Neural-network predictions for possibly hypothetical materials (not simulated directly).

| formula | space group | case | functional | remark | result |
|---|---|---|---|---|---|
| Tl2AlCr2Se6 | Cm | - | ML-DFT (r2SCAN) | - | ω_p 1.1 eV |
| Fm-3m Pt(111) on I-42d CaGeN2(110) | - | - | ML-r2SCAN+rVV10 | this method failed a lab check | work of separation per unit area 2.4 J/m^2 |
| monolayer MoTe2 on PtTe2 | - | - | ML-r2SCAN+rVV10 | - | unrelaxed separation energy per unit area 0.3 J/m^2 |
| GaAlBaC₂ (100) surface | C2 | - | ML-DFT (r2SCAN) | - | IP 2.2 eV |
| NiLi₂N₄ | Imma | - | ML-DFT (r2SCAN) | - | heat of formation -0.2 eV/atom |
| PbBi15Mg8Te32 | Cm | - | ML-r2SCAN+rVV10 | - | shear elastic modulus 14 GPa |
| HBr | C2/c | - | ML-r2SCAN+rVV10 | without LO-TO splitting | highest-frequency Γ mode without LO–TO splitting 1931 cm⁻¹ |
| β-Al₀.₇₅In₀.₅Ga₀.₇₅O₃/β-Al₁.₂₅In₀.₅Ga₀.₂₅O₃, (2̄01) orientation, at the in-plane lattice constant of β-Ga₂O₃ | - | - | an ML model of a dielectric-dependent hybrid with spin–orbit coupling | this method failed a lab check | VBO (β-Al₀.₇₅In₀.₅Ga₀.₇₅O₃ − β-Al₁.₂₅In₀.₅Ga₀.₂₅O₃) 0.2 eV |
| InSbPd12N10 | Immm | (123) surface | an ML model of the study of adsorption in HSE06 (starting from r2SCAN's structures) | - | adsorption energy E_ads of OH calculated with the HSE06 hybrid functional 0.1 eV |
| niobium | - | dilute Fe solute | ML-DFT (r2SCAN) | - | E_sol relative to the pure solute element 0.4 eV |
| BaHCl | P4/nmm | - | ML-r2SCAN+rVV10 | without LO-TO splitting | highest-frequency Γ mode without LO–TO splitting 901 cm⁻¹ |
| Hg₀.₁₂₅Mg₀.₈₇₅Te/Hg₀.₃₁₂₅Mg₀.₆₈₇₅Te, (001) orientation, at the in-plane lattice constant of Cd₀.₀₆₂₅Mg₀.₉₃₇₅Te | - | - | ML-HSE06 with spin–orbit coupling | this method failed a lab check | VBO (Hg₀.₁₂₅Mg₀.₈₇₅Te − Hg₀.₃₁₂₅Mg₀.₆₈₇₅Te) -0.3 eV |
| Pd2BiSr | P-6m2 | (20-21) surface | ML-DFT (r2SCAN) | - | surface formation energy 0.8 J/m^2 |
| SnCs₅As₂P | P2₁/c | - | ML-r2SCAN+rVV10 | - | predicted band gap 0.9 eV |
| cubic KBr(110)/tetragonal HfO₂(101) | - | - | ML-r2SCAN+rVV10 with HSE06 band edges | - | VBO (KBr − HfO₂) 0.7 eV |
| CuAl/GaN(0001̄) stack | - | - | ML-r2SCAN with HSE06 band edges | this method failed a lab check | Schottky barrier to the conduction band 0.8 eV |